Estimated by a model fitted to DFT

Q: What does surrogate hybrid DFT (HSE06) give for the complex formed by a chlorine substitutional on nitrogen and a gallium substitutional on aluminum in wurtzite aluminum nitride?
A: The binding energy E$_b$ for neutral pair from neutral constituents (energy released on pairing) is 0.67 eV.

Q: What does ML-estimated hybrid DFT (HSE06) give for the complex formed by a gallium substitutional on aluminum and a scandium substitutional on aluminum in alpha-alumina?
A: The binding energy E$_b$ for Ga$_\text{Al}^{2-}$ + Sc$_\text{Al}^{0}$ → (Ga$_\text{Al}$-Sc$_\text{Al}$)$^{2-}$ (energy released on pairing) is 0.59 eV.